Properties predicted by machine learning for real and hypothetical materials.

ML-r2SCAN+rVV10 run on monoclinic Na₂Po₂As₂Se₃S₂ [#6] finished: directionally averaged lattice thermal conductivity κl at 300 K for a monoisotopic composition (Peierls–Boltzmann equation, r2SCAN) = 0.8 W/m·K
ML-r2SCAN+rVV10 run on Sr₂BiO₃Br bilayer (remark: this method failed a lab check) finished: separation work = 0.32 J m⁻²
ML-r²SCAN run on orthorhombic NaTbO₂ [#63] finished: ε(0) = 13
ML-r²SCAN run on triclinic Ge₇Si₂₅ [#1] finished: hole effective mass = 0.31 mₑ
ML-r²SCAN run on orthorhombic TiAu₃ [#59], (001) facet finished: surface energy per unit area = 1.3 J m⁻²
an ML model of the study of adsorption in HSE06+D4 (starting from r2SCAN+rVV10's structures) run on TiAs [I41md], (110) surface finished: HSE06+D4 adsorption energy of oxygen = -1.5 eV
ML-r²SCAN run on zinc aluminum indium oxide glass (Zn₀.₅₆Al₀.₂₆In₀.₁₈O₁.₂₂) (remark: a learned potential made the glass) finished: dielectric constant κ (static) = 12
ML-r2SCAN on a learned potential's paths run on BOF [R-3m], F migration by the vacancy mechanism, charge: -1, path: the easiest finished: barrier height for migration = 0.7 eV
ML-r2SCAN with HSE06 band edges run on tetragonal SrCu₂O₂ [#141], Mg_Sr center, in the growth that favours it most (remark: further charges may be stable) finished: defect formation enthalpy with the Fermi energy at midgap = 1.3 eV
ML-r2SCAN with HSE06 band edges run on ZnS(110) covered by NbIr₃ (remark: this method failed a lab check) finished: n-type Schottky barrier = 1.3 eV
ML-r2SCAN+rVV10 run on tetragonal BiInS₂ [#141] finished: predicted VBM–CBM gap = 0.0 eV
an ML model of a dielectric-dependent hybrid+SOC run on SrHfO₃/La₀.₅Bi₀.₅YO₃ heterojunction on CaZrO₃(001) (remark: this method failed a lab check) finished: conduction band offset ΔEc (positive if lower in SrHfO₃) = -1.0 eV